Estimates, from a fitted model

# ML-estimated highest optical phonon frequency [cm-1]; ML-estimated Debye temperature [K]
cubic Tl<sub>2</sub>IrF<sub>6</sub> (No. 225) 578 150
Rb<sub>3</sub>V<sub>1.84</sub>Co<sub>0.16</sub>I<sub>9</sub> 233 108
CsFeSiO<sub>4</sub> 1040 331
AgCrTe<sub>2</sub> 230 143
Rb<sub>2</sub>SiBr<sub>6</sub> 383 128
RbSb(GeO<sub>3</sub>)<sub>3</sub> 963 385
HfSc<sub>2</sub>Al<sub>2</sub>Te<sub>8</sub> 315 199
InReTe<sub>2</sub>Cl<sub>15</sub> 435 143
Ge<sub>3</sub>HBr<sub>7</sub> 980 122
VGaF<sub>8</sub> 847 343
IrRuCl 357 271
Na2Eu2Ti3O10 781 513
GdFe<sub>3</sub>(LaO<sub>3</sub>)<sub>4</sub> 671 429
BaGd<sub>2</sub>NCl<sub>5</sub> 460 224
GaAs<sub>0.56</sub>P<sub>0.44</sub> 364 378
Zn(BeP)<sub>2</sub> 561 550
monoclinic FeCu(FS<sub>3</sub>)<sub>2</sub> (No. 13) 588 253
Bi<sub>0.84</sub>Ga<sub>1.16</sub> 196 173
Sr<sub>7</sub>Sb<sub>12</sub>Sm 186 208
NaGe2Cl 269 229
Pd0.8Pt0.2Se2 (P-3m1) 248 212
ZnCr<sub>6</sub>Si<sub>2</sub>S<sub>12</sub> 548 373
K<sub>3</sub>SbCl<sub>2</sub>F<sub>10</sub> 648 195
TeAl6O12 887 827